Values estimated by a neural network

lead vanadium oxide (Pb2V3O9) (R3m, No. 160) by ML-r2SCAN → G 40.9 GPa
C2H30SrO18S2 (R-3, No. 148) by ML-HSE06 → predicted energy gap 6.99 eV
Cr(110) deposited on Hf-terminated SrHfO3(010) by ML-r2SCAN+rVV10 with HSE06 band edges → n-type Schottky barrier height 1.89 eV
a-Al–Ca–Ge–O (20.2 at.% Al, 10.9 at.% Ca, 9.3 at.% Ge and 59.7 at.% O) by ML-r2SCAN+rVV10 (remark: a learned potential made the glass) → tensile modulus 94 GPa
magnesium iron oxide (MgFe4O5) (P-1, No. 2), (-211) surface, from the bulk band edges by ML-r2SCAN+U → E_vac − E_VBM 3.76 eV
indium antimonate (InSbO4) (P2_1/c, No. 14), Mg replacing In by ML-r2SCAN with HSE06 band edges (remark: further charges may be stable) → (0/-) acceptor level above the valence band 0.97 eV
nickel phosphate (Ni3(PO4)2) (P2_1/c, No. 14) by ML-HSE06 → optical dielectric constant 3.16
amorphous Si94P6 oxynitride with 42% N by ML-r2SCAN+rVV10 (remark: a learned potential made the glass) → formation energy per atom (E_form) -2.02 eV atom⁻¹
C2/m As2Te3(100) deposited on I-42d CuGaS2(101) by ML-r2SCAN+rVV10 with HSE06 band edges → valence band discontinuity ΔEv (positive if higher in As2Te3) 0.31 eV
Ag2MgS2O8 (Amm2, No. 38) by ML-r2SCAN (remark: without LO-TO splitting) → top zone-centre optical mode 1197 cm^-1
Co3Se2S2 (C2/m, No. 12) by ML-PBEsol → room-temperature resistivity 57 μΩ cm
sodium strontium germanide (Na2SrGe4) (R-3m, No. 166) by ML-r2SCAN+rVV10 → bulk elastic modulus 33.3 GPa
V7Sn4 intermetallic (R-3m, No. 166), (02-21) surface by ML-RPBE → RPBE adsorption energy of OH -1.58 eV
mercury zinc telluride (Hg2ZnTe3) (Cc, No. 9), Te antisite on the Zn site by ML-HSE06 (remark: further charges may be stable) → (+/0) donor level above the valence band 0.29 eV
Nb2Se3O11 (P21212) by ML-r2SCAN → mh* 4.9 m_e
cesium actinium indium oxide (Cs3AcIn2O6) (P-3m1, No. 164) by ML-HSE06 → predicted energy gap 2.94 eV
a-SiO2/a-HfO2 (oxide layer: 50% Dy + 50% Mo) by ML-r2SCAN (remark: a learned potential made the glass; this method failed a lab check; the HfO2 is largely crystalline) → Vt shift -0.237 V
a-B–Mg–Si–P–O (12.4 at.% B, 9.8 at.% Mg, 9 at.% Si, 6.4 at.% P and 62.4 at.% O) by ML-r2SCAN with HSE06's shift (remark: a learned potential made the glass; this method failed a lab check) → predicted Tauc-plot optical bandgap 7.16 eV
P6_3/mmc CuS(0001) on top of P4/mmm CoPt(100) by ML-r2SCAN+rVV10 (remark: this method failed a lab check) → work of separation 2.77 J/m2
Ba4Mg2Co3C9O15N9 (P1, No. 1) by ML-HSE06 → optical dielectric constant 3.14
amorphous Sn61Ga31Sb8 oxide by ML-r2SCAN (remark: a learned potential made the glass) → zero-frequency dielectric constant 13.9
F-43m GaAs(100) on F-43m AlSb(110) by ML-r2SCAN+rVV10 with HSE06 band edges → valence band discontinuity ΔEv (positive if higher in GaAs) 0.01 eV
ScPd3 intermetallic (Pm-3m, No. 221) by ML-LDA → predicted energy gap 0.00 eV
SiGe covered by N0.9La0.1O2.4 by ML-r2SCAN with hybrid band edges (remark: a learned potential made the glass; this method failed a lab check) → conduction band discontinuity ΔEc (positive if higher in N0.9La0.1O2.4) 2.18 eV